Surrogate-model predictions

## wurtzite GaN (P63mc), C_Ga-Cl_i complex
ML-estimated HSE06 results
remark: shallow levels aren't counted
thermodynamic +2/+1 level above the valence band: 1.66 eV

## 3C-SiC, Cl-on-C substitution immediately neighbouring Se at a site normally held by Si
ML-estimated HSE06 results
remark: shallow levels aren't counted
location of ε(+3/+2) above the valence band edge: 1.02 eV

## alpha-Al2O3 (R-3c), Mn atom at an interstitial site beside Si substituting for Al
ML-predicted HSE06 results
charge-conserving binding energy for Si_Al(+1) + Mn_i(0) → Si_Al–Mn_i(+1): 0.41 eV

## β-Si3N4, one Sc atom in place of a host Si atom adjacent to a vacancy on the Si sublattice
ML-predicted HSE06 results
remark: shallow levels aren't counted
CBM-referenced depth of ε(-2/-3): 3.35 eV

## monoclinic HfO2 (P21/c), 1NN complex of the V_O defect with a single Hf atom replacing O
ML-HSE06 results
energy gain upon Hf_O(0) + v_O(+1) → Hf_O–v_O(+1): 1.69 eV

## beta-Ga2O3, molybdenum replacing a gallium atom next to substitutional tin on the gallium sublattice
estimated HSE06 results
binding energy for all-neutral constituents: -0.03 eV

## HfZrO4 (Pc), silver in place of one zirconium atom paired with a sulfur atom occupying an oxygen site, an ordered alloy
estimated HSE06 results
binding energy (positive if they attract) (Ag_Zr(-1) + S_O(+4) → Ag_Zr–S_O(+3)): 3.78 eV

## wurtzite AlN, extra, interstitial Fe atom beside an Ag atom occupying an Al site
ML-estimated HSE06 results
remark: shallow levels aren't counted
0/-1 ionization level above the VBM: 2.64 eV